Surrogate-model predictions

InGaZnO4 (P2/m), Se_O substitution beside phosphorus replacing an oxygen atom, an ordered alloy
functional: ML-estimated HSE06
remark: shallow levels aren't counted
distance of the +1/0 level below the conduction band: 0.8 eV

m-HfO2, Ca_Hf-Ni_i complex
functional: ML-predicted HSE06
remark: shallow levels aren't counted
transition level below conduction band (+1/0): 3.99 eV

rutile SnO2, complex of Be substituting for Sn and a H atom at an interstitial site
functional: ML-estimated HSE06
remark: shallow levels aren't counted
ε(+2/+1) measured down from the conduction band edge: 2.81 eV

cubic InP (F-43m), Al_In-W_In complex
functional: surrogate HSE06
remark: shallow levels aren't counted
transition level below conduction band (+3/+2): 0.99 eV

wurtzite GaN (P63mc), In occupying one Ga site and Ti occupying one Ga site side by side
functional: ML-estimated HSE06
remark: shallow levels aren't counted
transition level below conduction band (+1/0): 0.32 eV

α-quartz SiO2, V_Si-Na_i pair
functional: ML-predicted HSE06
remark: shallow levels aren't counted
charge transition level (0/-1) below the conduction band minimum: 5.05 eV

quartz-type GeO2, nearest-neighbour pair of interstitial F and substitutional La on the Ge site
functional: ML-predicted HSE06
remark: shallow levels aren't counted
0/-1 thermodynamic level below the CBM: 3.16 eV

diamond cubic Si, defect pair of substitutional vanadium and a silicon interstitial
functional: ML-DFT-HSE06
remark: shallow levels aren't counted
transition level below conduction band (+1/-1): 0.3 eV